compound; space group; functional; separation of the two highest valence bands in the VBM spin channel [eV]
Li2SrNpF8; C2; ML-r²SCAN; 0.021
Sr3ZrIr2O9; C2; ML-r²SCAN+U; 0.021
LiMg7Be7FeO16; P4/mmm; ML-r²SCAN+U; 0.050
CaReO4; Pbcn; ML-r²SCAN; 0.000
Zn7Fe6Si2S12O8; P-3m1; ML-r²SCAN+U; 0.015
GaCr3Se5; C2/m; ML-r²SCAN; 0.164
CoGa2TiO6; C2/c; ML-r²SCAN+U; 0.006
InAs7Ru4S3O21; P43212; ML-r²SCAN; 0.003
RaSrMo3O8; P2; ML-r²SCAN+U; 0.012
MgTiV(PF4)3; Cc; ML-r²SCAN+U; 0.007
LaUHgClF12; C2; ML-r²SCAN+U; 0.081
Zn2CoF6; C2/c; ML-r²SCAN+U; 0.009
Na2Cu2PuS4; C2/m; ML-r²SCAN; 0.182
LaVOS2; C2/m; ML-r²SCAN; 0.059
Ba2Fe3O3S2; Pbam; ML-r²SCAN; 0.000
CsMoCl6; P-31c; ML-r²SCAN+rVV10; 0.006
double perovskite Ca2CoWO6; -; ML-r²SCAN+U; 0.003
MgCo2Mn4O12; C2; ML-r²SCAN+U+rVV10; 0.080
Tl2FeSeF6; Fm-3m; ML-r²SCAN+U; 1.385
ordered Rb0.75Li2.25CoNi2O6; P21/c; ML-r²SCAN+U; 0.005
TlBa2PuO6; C2/m; ML-r²SCAN+U; 0.238
FeSb3O6; Cmc21; ML-r²SCAN+U; 0.009
Cs2VF5; P4/mmm; ML-r²SCAN; 0.061
Zn2EuCl6; C2/m; ML-r²SCAN+rVV10; 0.009